Estimated by a model fitted to DFT

ML-HSE06 gives F on O's site next to interstitial Zn in wurtzite ZnO a complex binding energy with E_F at the conduction band's bottom of -0.36 eV.

surrogate HSE06 gives a complex of La at an Al site and substitutional Ti on the Al sublattice in wurtzite AlN a binding energy of the complex formed via La_Al(0) + Ti_Al(-1) → La_Al–Ti_Al(-1) of 0.28 eV.